crystal, theory, remark, result
RhSb/InAlAs2 (110) interface, ML-r²SCAN with HSE06 band edges, this method failed a lab check, Schottky barrier Φn 0.6 eV
PdS2 monolayer in contact with TiC (100), ML-r²SCAN+rVV10, -, unrelaxed W_sep 0.6 J m-2